ML-r²SCAN+U predicts that AlSiSbO6 [P42nm] (remark: without LO-TO splitting) has a highest-frequency Γ mode without LO–TO splitting of 873 1/cm.
ML-DFT-r2SCAN gives LaZnGeO [P4/nmm, no. 129] an estimated band gap of 0.00 eV.
ML-r²SCAN+rVV10 gives bilayer TaSe2 (remark: this method failed a lab check) a work of separation of 0.359 J m⁻².
ML-DFT-r2SCAN gives La2Er2NiGe2Pt [P2_1/m, no. 11] a modulus of rigidity of 33.9 GPa.
ML-HSE06, on the structure from r²SCAN predicts that GdTaS4 [P2/c, no. 13] has a high-frequency dielectric constant ε_∞ of 7.76.
ML-r²SCAN with HSE06 band edges predicts that N substituting for O (N_O) in NbO2 (niobium(IV) oxide) [P2_1/c, no. 14] (at the allowed chemical potentials that minimize its formation energy) (remark: further charges may be stable) has a formation energy (E_F = E_g/2) of 0.91 eV.
ML-r²SCAN+rVV10 gives Ga(010) on Mo2C(111) (ζ-Fe2N structure) (remark: this method failed a lab check) a work of separation of 2.88 J m⁻².
ML-r²SCANh gives Sr7Pb2Hf2N6 [C2, no. 5] a formation energy per atom of -1.10 eV atom⁻¹.
ML-r²SCAN+rVV10 gives a film of orthorhombic Ag3Sn(100) on hexagonal BN(0001) (remark: this method failed a lab check) a work of separation of 0.37 J m⁻².
ML-r²SCAN with HSE06's shift predicts that a-As51Se45S4 (remark: a learned potential made the glass; this method failed a lab check) has an estimated Tauc bandgap E_g of 1.44 eV.
ML-DFT-r2SCAN gives LaY2Al3Ga2Co13 [C2/m, no. 12] a formation energy per atom of -0.24 eV atom⁻¹.
ML-DD-RSH-CAM gives Cl vacancy in MgCl2 [Pbcn] (remark: further charges may be stable) a (+1/0) defect level above the top of the valence band of 6.20 eV.